Values estimated by a neural network for known or invented materials (not simulated directly):

Crystal & Space group & Case & Functional & Result \\
\hline
zircon-type ThSiO$_{4}$ & - & (112)-oriented surface & an ML model of the study of adsorption in HSE06+D4 (starting from r2SCAN's structures) & adsorption energy of N by HSE06+D4 2.22 eV \\
CuZr$_{3}$Mg$_{2}$ & P4mm & (001)-oriented surface & ML-r2SCAN & adsorption energy of H by r2SCAN -0.35 eV \\
Pr2IrPt3 & P4332 & (100) surface & ML-r2SCAN & adsorption energy of OH by r2SCAN -1.79 eV \\
PtTi & Cmme & (001)-oriented surface & ML-r2SCAN & adsorption energy of H by r2SCAN -0.66 eV \\
AlBr3Pr3(100) slab & Pm-3m, no. 221 & - & ML-RPBE & adsorption energy of N by RPBE -0.88 eV \\
TeS$_{3}$ & Cm & (010)-oriented surface & ML-RPBE & adsorption energy of OH by RPBE 0.90 eV \\
ScRhPdSb & F-43m & (100) surface & an ML model of the study of adsorption in HSE06+D4 (starting from r2SCAN+rVV10's structures) & adsorption energy of CO by HSE06+D4 -1.61 eV \\
RhCu2Zn & I-4m2 & (001) surface & ML-RPBE & adsorption energy of O by RPBE 0.82 eV \\